Estimated by a model fitted to DFT

formula  method  ideal work of separation [J m-2]
orthorhombic SrGa2Te4(110) grown on orthorhombic Ca3SiO(110)  ML-estimated r²SCAN+rVV10  1.5